Ca5TeO4 (space group I4/m, tetragonal) | ML-hybrid DFT (HSE06) | electronic permittivity: 4.13
AgMn2InS4 (space group I-42m, tetragonal) | ML-DFT (r2SCAN) | electronic permittivity by r2SCAN: 5.83
SrCaYF7 (space group I-4m2, tetragonal) | ML-hybrid DFT (HSE06) | electronic permittivity: 2.19
LiMg3O8 (space group Cccm, orthorhombic) | ML-hybrid DFT (HSE06) | electronic permittivity: 2.70